# Predictions of a model fitted to DFT for real and hypothetical materials

[ML-r2SCAN meta-GGA] Ta7Co6 (#227), Co–Ta antisite pair, charge: 0: formation energy of a close antisite pair = 0.7 eV